Surrogate-model predictions

Compound  Theory  Remark  W_sep [J/m²]
orthorhombic Cu3Ge(001) deposited on monoclinic Ba3P14(010)  ML-estimated r2SCAN+rVV10  this method failed a lab check: work of separation  0.9
cubic YSe(100) deposited on anosovite-type Ta3N5(001)  ML-estimated r2SCAN+rVV10  this method failed a lab check: work of separation  1.6
P4/mmm BaNb4O6(001) on Pm-3m HoTl(100)  ML-estimated r2SCAN+rVV10  -  2.7
β-Ta2N(0001) deposited on hexagonal close-packed Lu(0001)  ML-estimated r2SCAN+rVV10  -  3.9
Fm-3m Rb2O(111) on F-43m CdS(110)  ML-estimated r2SCAN+rVV10  -  0.4
face-centered cubic Ac(111) deposited on trigonal MgO2H2(0001)  ML-estimated r2SCAN+rVV10  this method failed a lab check: work of separation  0.4
orthorhombic perovskite SrNbO3(010) deposited on orthorhombic SrHfO3(001)  ML-estimated r2SCAN+rVV10  this method failed a lab check: work of separation  1.4
tetragonal Ba2PbO4(112) deposited on hexagonal LiO(0001)  ML-estimated r2SCAN+rVV10  -  0.8